Task: estimate the ML-r2SCAN result for a Ge₂HNb₃O(10-10) slab [P-3m1].
Answer: surface energy 1.5 J m-2

Q: What does ML-r2SCAN give for the (2-1-12) surface of Pt₈Zn intermetallic [P-31m]?
A: The surface energy is 1.7 J m-2.

Q: What does ML-r2SCAN+rVV10 give for the (100) surface of YZr₂Sn intermetallic [Cmcm]?
A: The surface energy is 1.7 J m-2.

Task: estimate the ML-r2SCAN+U result for the (100) surface of Cu5Al5GeO12 [P2/m].
Answer: surface energy 1.1 J m-2

Q: What does ML-r2SCAN give for the (012) surface of magnesium lanthanum rhodium oxide MgLaRh₂O₆ [Pmn2₁]?
A: The surface energy is 1.6 J m-2.

Q: What does ML-r2SCAN give for the (110) surface of ZrTi4S8 [P4332]?
A: The surface energy is 0.6 J m-2.

Q: What does ML-r2SCAN+rVV10 give for the (132) surface of InAl4As5 [I-4]?
A: The surface energy is 0.9 J m-2.

Q: What does ML-r2SCAN+rVV10 give for the (001) surface of BaZr₂Ga intermetallic [P4/mmm]?
A: The surface energy is 0.4 J m-2.

Task: estimate the ML-r2SCAN result for the (111) surface of YCuNiS4 [P4122].
Answer: surface energy 0.7 J m-2

Task: estimate the ML-r2SCAN result for the (100) surface of Ni3Os7 [C2/m].
Answer: surface energy 2.9 J m-2

Q: What does ML-r2SCAN+rVV10 give for the (010) surface of Ag2SnCaGe2 [Imm2]?
A: The surface energy is 0.8 J m-2.

Task: estimate the ML-r2SCAN result for a Ga₂N₂Pr₃Te₂V₄(20-21) slab [P-6m2].
Answer: surface energy 1.1 J m-2